Estimates from a network trained on simulations for known or invented materials (not calculations):

We ran ML-r2SCAN on ScPtSb (No. 11) and found that its ħω_p is 1.20 eV. When Al2SiO5(100) surface (No. 63) (from the bulk band edges) is calculated with ML-HSE06, the valence band maximum below the vacuum level is 7.85 eV. We ran ML-r2SCAN on the amorphous SiO2/HfO2 interface with 10.9×10¹⁴ scandium atoms per cm² added as an oxide layer (remark: a learned potential made the glass; this method failed a lab check; the HfO2 is largely crystalline) and found that its ΔVth is -0.118 V. When ZrTi2S (P42/n) is calculated with ML-r2SCAN+rVV10, the bulk modulus B is 141 GPa. When a-Ge–Se (34 at.% Ge and 66 at.% Se) is calculated with ML-r2SCAN+rVV10 (remark: a learned potential made the glass), the ΔE_form is -0.19 eV/atom. When Sr2MoC2(011) surface (No. 62) is calculated with ML-PBEsol, the E_vac − EF is 2.05 eV. When Ce4Mn3GeRh2O14 (R3) is calculated with ML-r2SCAN+U, the mh is 14.9 mₑ. When a-In0.7La0.3O0.91N0.39/single-layer WS2 is calculated with ML-r2SCAN with hybrid band edges (remark: a learned potential made the glass; this method failed a lab check), the CBO (insulator − the semiconductor) is 0.22 eV. We ran ML-r2SCAN on Fr2CuF6 (No. 139) and found that its mh is 19.0 mₑ. We ran ML-r2SCAN+rVV10 on a VTe2 contact to single-layer ZrS2 and found that its unrelaxed separation energy per unit area is 0.28 J/m². When the interchange of one Bi atom and one Ag atom in AgSn2Bi (No. 123) (charge: 0) is calculated with ML-r2SCAN+rVV10, the defect formation energy E_form of a closely spaced antisite pair is 0.44 eV. When a dilute Zr solute in Au (Fm-3m) is calculated with ML-r2SCAN, the solution energy relative to the elemental solute is -1.84 eV. When an yttrium-site vacancy (VY) in LaY3Te6 (No. 11) (in the growth regime where the defect forms most readily) is calculated with ML-r2SCAN+rVV10 with HSE06 band edges (remark: further charges may be stable), the formation energy with the Fermi level at midgap is 1.41 eV. When a fluorine substitutional on oxygen (FO) in La3InO6 (No. 36) is calculated with ML-r2SCAN with HSE06 band edges (remark: further charges may be stable), the ε(+/0) − Ev is 3.83 eV. When Sc4Sb5P3O21 (P-1) is calculated with ML-r2SCAN (remark: without LO-TO splitting), the highest phonon wavenumber at q = 0 (without LO–TO splitting) is 1131 cm-1. When P63/m Si3N4 (10-10) covered by Pnma PdGe (101) is calculated with ML-r2SCAN+rVV10 with HSE06 band edges (remark: this method failed a lab check), the Schottky barrier Φn is 4.12 eV. When CuMn2O8 (No. 147) is calculated with ML-r2SCAN+rVV10, the mh is 6.3 mₑ. We ran ML-r2SCAN+rVV10 on ordered Cs0.5Rb0.5CaP (No. 99) and found that its ΔHf is -1.00 eV/atom. We ran ML-r2SCAN on KZnGaAl2P4(10-10) surface (No. 156) and found that its valence band maximum below the vacuum level is 4.33 eV. When ZnLaBi2 (No. 129) is calculated with ML-r2SCANh, the ΔHf is -0.65 eV/atom. We ran ML-r2SCAN on Ba5PdN(110) surface (No. 15) and found that its E_vac − EF is 2.28 eV. When a silicon substitutional on aluminum (SiAl) in silver aluminium oxide (No. 33) is calculated with ML-HSE06 (remark: further charges may be stable), the ε(+/0) − Ev is 2.41 eV. We ran ML-r2SCAN+rVV10 on Mg2Al2S5(0001) surface (No. 164) (from the bulk band edges) and found that its valence band maximum below the vacuum level is 5.50 eV. When amorphous Co–Ti–B alloy (51 at.% Co, 16 at.% Ti and 33 at.% B) is calculated with ML-r2SCAN (remark: a learned potential made the glass), the density (d) is 7.12 g/cm^3.